Surrogate-model predictions

With ML-predicted r2SCAN+rVV10, we obtain for P6_3/mmc Ta3AlC2 (0001) on a Fm-3m Pt (111) substrate a work of separation W_sep of 6.1 J/m^2.
Calculations on Im-3m Nb (110) on an I4/mmm Hf3Te2 (001) substrate with ML-predicted r2SCAN+rVV10 yield a work of separation W_sep of 1.8 J/m^2.
With ML-predicted r2SCAN+rVV10, we obtain for P4/mbm YB4 (001) on a P6_3/mmc K3As (0001) substrate (remark: this method failed a lab check: work of separation) a work of separation W_sep of 2.2 J/m^2.
Calculations on R-3m MgB9N (0001) on a Fm-3m Mg2Sn (111) substrate with ML-predicted r2SCAN+rVV10 yield a work of separation W_sep of 1 J/m^2.